Estimated by a model fitted to DFT

- YbIn(100)/Cs(100): estimated r2SCAN+rVV10 interfacial work of separation 0.9 J m⁻²
- ErMg(100)/Ti6O(0001): estimated r2SCAN+rVV10 interfacial work of separation 3 J m⁻²